Estimates, from a fitted model

ML-estimated forbidden gap [electron-volts]:
Sn3.6874Ge0.3206P2.92 is 0.75
La2ZrS4.95Se0.05 is 1.94
Rb2Hg3Ge2Se8 is 2.02
Cs3Sb1.93Bi0.07Cl9 [No. 150] is 2.88
Ca0.75Co0.25Te2O6 is 2.92
In0.06Ga0.94N [F-43m] is 2.96
WS1.86Se0.04 is 2.05
GaDyV2O8 is 3.16